# Output of a DFT surrogate (not calculations)

With ML-r2SCAN, we obtain for Ba5Mo3N11VZn3 in Pbcm, orthorhombic a compression modulus of 104 GPa.

Calculations on Eu(SeO4)(OH) in P21/c with ML-HSE06 yield an electronic contribution to the dielectric constant of 3.2.